Surrogate-model predictions

estimated r2SCAN+rVV10 predicts that Im-3m V(110) on Fm-3m LiF(100) (remark: this method failed a lab check: work of separation) has an interface separation energy of 0.35 J/m2.

estimated r2SCAN+rVV10 predicts that α-GaF3(10-14) with an orthorhombic Cu2SnTe3(010) overlayer (remark: this method failed a lab check: work of separation) has an interface separation energy of 0.48 J/m2.

estimated r2SCAN+rVV10 predicts that tetragonal Ba3In2O6(001) with a cubic ZnTe(110) overlayer has an interface separation energy of 0.55 J/m2.

estimated r2SCAN+rVV10 gives double perovskite Ca3WO6(10-1) with a hexagonal CaP(10-10) overlayer an interface separation energy of 2.06 J/m2.

estimated r2SCAN+rVV10 gives cubic Ir(100) with a β-DyH2(111) overlayer an interface separation energy of 3.84 J/m2.

estimated r2SCAN+rVV10 gives orthorhombic CrB(010) with a hexagonal Co(10-10) overlayer an interface separation energy of 5.02 J/m2.

estimated r2SCAN+rVV10 predicts that orthorhombic Cu3Sn(100) with a hexagonal Nb5N6(10-12) overlayer has an interface separation energy of 1.81 J/m2.

estimated r2SCAN+rVV10 gives P63/mmc Os(0001) on P4132 Ta3Al2C(110) an interface separation energy of 4.86 J/m2.

estimated r2SCAN+rVV10 gives rhombohedral NaYS2(10-14) with a CrB-type NiB(110) overlayer (remark: this method failed a lab check: work of separation) an interface separation energy of 1.65 J/m2.

estimated r2SCAN+rVV10 predicts that the Mg(0001)/LaInO3(100) interface (remark: this method failed a lab check: a work of adhesion's change between two substrates) has a work of interfacial separation per unit area of 1.85 J/m2.

estimated r2SCAN+rVV10 gives Pm-3m ScAl3(110) on I4/mcm Mo5Si3(110) an interface separation energy of 3.24 J/m2.

estimated r2SCAN+rVV10 predicts that tetragonal LaOCl(001) with a cubic GaAs(100) overlayer has an interface separation energy of 0.54 J/m2.

estimated r2SCAN+rVV10 gives cubic Rb2Te(110) with a cubic SrZrO3(100) overlayer an interface separation energy of 0.74 J/m2.

estimated r2SCAN+rVV10 predicts that orthorhombic Ba3P4(010) with a CsCl-type VTc(100) overlayer (remark: this method failed a lab check: work of separation) has an interface separation energy of 2.32 J/m2.

estimated r2SCAN+rVV10 gives trigonal SrZn2P2(10-11) with a TaN(10-11) [P-6m2] overlayer (remark: this method failed a lab check: work of separation) an interface separation energy of 2.34 J/m2.

estimated r2SCAN+rVV10 gives cubic Rb2O(111) with a cubic YSe(100) overlayer (remark: this method failed a lab check: work of separation) an interface separation energy of 0.26 J/m2.

estimated r2SCAN+rVV10 predicts that Fm-3m Pd(100) on I4/mcm TiSb2(112) has an interface separation energy of 3.38 J/m2.

estimated r2SCAN+rVV10 predicts that Pnma PdSi(111) on P-3m1 La2O3(0001) (remark: this method failed a lab check: work of separation) has an interface separation energy of 1.2 J/m2.

estimated r2SCAN+rVV10 predicts that hexagonal AuSn(10-10) with a tetragonal SrGa4(103) overlayer has an interface separation energy of 1.27 J/m2.

estimated r2SCAN+rVV10 gives Cmce CoGe2(111) on I4/mmm In(101) an interface separation energy of 1.54 J/m2.

estimated r2SCAN+rVV10 predicts that I4/m Ti5Se4(100) on Fm-3m Ac(111) has an interface separation energy of 1.25 J/m2.

estimated r2SCAN+rVV10 gives tetragonal Rb2CaH4(001) with a trigonal ZrS2(0001) overlayer an interface separation energy of 0.21 J/m2.

estimated r2SCAN+rVV10 gives P-6m2 WN(10-10) on P-4m2 InGaAs2(001) [zincblende (100)] (remark: this method failed a lab check: work of separation) an interface separation energy of 0.83 J/m2.

estimated r2SCAN+rVV10 predicts that orthorhombic AgCuS(010) with a rhombohedral NaInS2(10-14) overlayer has an interface separation energy of 0.57 J/m2.